All results below come from a machine-learned surrogate that estimates what the named method would give; none is a calculation or measurement. Some random noise has been added.

The estimated r2SCAN+rVV10 result for the relaxed film-substrate work of separation of Al(001) deposited over a sheet density of 8.0e14 O atoms per cm² on Ga2O3(010) (β-gallia structure) (remark: this method failed a lab check: a work of adhesion's change between two substrates) is about 2.32 J/m².
Within estimated HSE06, the pair dissociation energy (energy needed to split the neutral pair into isolated neutral defects) for 4H-SiC with the Sc_i defect sitting right next to Hf on the Si sublattice comes to about 0.30 eV.
As for rutile SnO2 with a single C atom replacing Sn sitting right next to the V_Sn defect, the complex binding energy (sum of the two neutral formation energies minus that of the neutral pair) with estimated HSE06 comes out at 1.09 eV.
Our estimated HSE06 estimate of the binding energy (energy released when two neutral defects form a neutral pair) for Ca on a host lattice site immediately neighbouring substitutional vanadium on the Si site in Si is 3.26 eV.
Density functional theory with estimated HSE06 puts the interstitial binding energy (relative to the existing neutral cluster and a distant neutral interstitial, positive if bound) for a complex of one vacancy and four Sn on adjoining lattice sites in Si after capturing interstitial B at about 4.5 eV.
With estimated r2SCAN, the relaxed separation work (lower of the values for leaving the impurity on the film or on the substrate) for M′-fergusonite-type YTaO4(010) covered first with a sheet density of 3.7e14 S atoms per cm² and then with TiN(001) (remark: not checked against measurements) is 0.0 J/m².
The predicted dopant segregation energy for an extra Fe atom between lattice sites at the SiGe(001) face beneath a layer of Be (remark: an idealized interface), using estimated r2SCAN, is -2.6 eV.
If estimated r2SCAN is used for substitutional Al in the interfacial region of Co/Ge(110) (remark: an idealized interface), the resulting interface segregation energy (referenced to the dopant inside the semiconductor, negative if the best interface site attracts it) is -1.2 eV.
Applied to one vanadium atom in place of a host Si atom adjacent to a substitutional F atom in silicon (remark: all defects neutral), estimated HSE06 gives the defect-defect binding energy as 2.3 eV.
Using estimated r2SCAN, we find that the best-site segregation energy for Te occupying one Si site sitting between the Ga film and the Si(001) surface (remark: an idealized interface) is about -2.7 eV.
